KLuW (101) surface [I-4, tetragonal]; ML-DFT-r2SCAN; surface energy γ: 0.68 J/m²
SrTiSiO5 [C2/c], La on Sr's site, in the growth that favours it most; ML-r²SCAN with HSE06 band edges (remark: further charges may be stable); E_form (E_F at midgap): -1.71 eV
Sc₃SbTe₂ [Immm, orthorhombic]; ML-DFT-r2SCAN; modulus of rigidity: 36.7 GPa
BiBa₂RbF₈ [P2₁, monoclinic]; ML-r²SCAN, quasi-harmonic to first order; α_V/3 at 300 K (r2SCAN): 20.7 ppm/K
Si₃Ge(110) (P-4m2) [diamond structure (100)] with a CuAu(101) (P4/mmm) overlayer; ML-r²SCAN+rVV10 (remark: this method failed a lab check); work of separation: 2.31 J/m²
NbSe₂F₂ [P-1, triclinic]; ML-r²SCAN+rVV10; predicted electronic band gap: 1.05 eV
junction between InP and Hg₀.₁₂₅Cd₀.₈₇₅S (substrate: InP(001)); ML-HSE06 + spin-orbit coupling (remark: this method failed a lab check); valence band offset of the first layer with respect to the second layer: 0.74 eV
LaNi₃ on Ge(110); ML-r²SCAN with HSE06 band edges (remark: this method failed a lab check); n-type Schottky barrier: 0.56 eV